ML estimates for materials that may not exist (not simulated directly)

Within ML-r²SCAN, the (100) face of Ag2SiSe3 (Cmc21) is found to have an E_vac − E_VBM of 5.7 eV.